Values estimated by a neural network for known or invented materials (not first-principles results).

compound & space group & system & method & remark & result \\
\hline
Li$_{3}$SnSb$_{3}$Te$_{7}$ & R3 & $\mathrm{H_{i}}$ center & an ML model of the study of a defect (r2SCAN+rVV10, against HSE06's band edges) & further charges may be stable & ΔE$_{f}$ of the defect at midgap under optimal growth conditions for its formation 1.50 eV \\
silica & C2/c & $\mathrm{N_{i}}$ center & an ML model of the study of a defect (r2SCAN, against HSE06's band edges) & further charges may be stable & ΔE$_{f}$ of the defect at midgap under optimal growth conditions for its formation 6.00 eV \\
MgSnAs$_{2}$ & I$\bar{4}$2d & $\mathrm{H_{i}}$ center, in the growth limit that most favours this defect & ML-r2SCAN+rVV10 with HSE06 band edges & further charges may be stable & defect formation energy E^f for a mid-gap Fermi level 1.43 eV \\
zirconium oxysulfide & P2$_{1}$3 & $\mathrm{O_{S}}$ center, in the growth limit that most favours this defect & ML-r2SCAN with HSE06 band edges & further charges may be stable & defect formation energy E^f for a mid-gap Fermi level 1.30 eV \\
LiSrYS$_{3}$ & Pnma & $\mathrm{H_{i}}$ center & an ML model of the study of a defect (r2SCAN, against HSE06's band edges) & further charges may be stable & ΔE$_{f}$ of the defect at midgap under optimal growth conditions for its formation 1.19 eV \\
aluminum monoselenide & P$\bar{6}$m2 & $\mathrm{N_{Se}}$ center, in the growth limit that most favours this defect & ML-r2SCAN+rVV10 with HSE06 band edges & further charges may be stable & defect formation energy E^f for a mid-gap Fermi level 1.58 eV \\
Pb$_{2}$HgO$_{2}$Br$_{2}$ & C2/m & $\mathrm{O_{i}}$ center, in the growth limit that most favours this defect & ML-r2SCAN with HSE06 band edges & further charges may be stable & defect formation energy E^f for a mid-gap Fermi level 1.27 eV \\
CaSn$_{2}$F$_{6}$ & P$\bar{1}$ & $\mathrm{In_{Sn}}$ center, in the growth limit that most favours this defect & ML-r2SCAN+rVV10 with HSE06 band edges & further charges may be stable & defect formation energy E^f for a mid-gap Fermi level 0.78 eV \\
intermetallic Ti2Ni2AlBi & No. 122 & S_Bi, in the growth environment that most promotes this defect & ML-r2SCAN with HSE06 band edges & further charges may be stable & defect formation energy E^f for a mid-gap Fermi level 2.12 eV \\
Ge3Si13 & P1 & Hf on Si's site & an ML model of the study of a defect (r2SCAN, against HSE06's band edges) & further charges may be stable & ΔE$_{f}$ of the defect at midgap under optimal growth conditions for its formation 3.40 eV \\
YWN3 & C2/c & P on W's site, in the growth that favours it most & ML-r2SCAN with HSE06 band edges & further charges may be stable & defect formation energy E^f for a mid-gap Fermi level 1.79 eV \\
zinc germanium phosphide & Pmc2$_{1}$ & $\mathrm{Al_{Ge}}$ center, in the growth limit that most favours this defect & ML-r2SCAN+rVV10 with HSE06 band edges & further charges may be stable & defect formation energy E^f for a mid-gap Fermi level -0.02 eV \\